Properties predicted by machine learning (not simulated directly).

[ML-r²SCAN] Ba2VPd9 [P4/mmm], (112) surface: WF = 3.42 eV
[ML-r²SCAN] GaAg2Rh(100) [Pnma, orthorhombic]: WF = 4.34 eV